Surrogate-model predictions for real and hypothetical materials.

ML-r2SCAN gives CeB₂C₂ (space group P4/mbm, #127) a resistivity at 300 K of 25.8 μΩ cm. ML-r2SCAN+rVV10 gives Fd-3m LaMg2(111) on Fm-3m TiN(100) (remark: this method failed a lab check) a work of separation of 1.66 J/m².